Within ML-r²SCAN, Rh2Pd2Al (space group Cmmm) is found to have a plasma frequency along the direction where it is lowest of 3.75 eV.
Within ML-r2SCAN+rVV10, LaSe3 (space group Cmcm) is found to have an interband ε<sub>2</sub> at 0.75 eV of 13.6.
Within ML-r2SCAN+U, Ca<sub>2</sub>TiNbO<sub>6</sub> (space group P2<sub>1</sub>/m, #11) is found to have a ∂E<sub>g</sub>/∂p of -19 meV/GPa.
Within ML-r²SCAN, CaZnSbH (space group P3m1, #156) is found to have an E<sub>g</sub> (r2SCAN, no SOC) of 1.28 eV.